amorphous Sb13Ga12Se75
functional: ML-r²SCAN+D3
remark: a learned potential made the glass
E_form: -0.17 eV atom⁻¹

amorphous Mg69Sb21Al10 oxide
functional: ML-r²SCAN
remark: a learned potential made the glass
E_form: -2.60 eV atom⁻¹